ML-RPBE gives a PtPdCr2(100) slab (Amm2) an energy of carbon adsorption with the revised Perdew–Burke–Ernzerhof (RPBE) functional of 2.05 eV.
an ML model of the study of adsorption in HSE06 (starting from r2SCAN's structures) predicts that a Zn4Mn(121) slab (I4/m) has a HSE06 adsorption energy of H of 0.00 eV.
an ML model of the study of adsorption in HSE06+D4 (starting from r2SCAN's structures) gives the (310) surface of Zr2Si (I4/mcm) an adsorption energy of chlorine from HSE06 with the D4 dispersion correction of -3.06 eV.
ML-r2SCAN gives a WVScLaO10(010) slab (Imm2) a r2SCAN-calculated fluorine adsorption energy ΔE_F of 1.01 eV.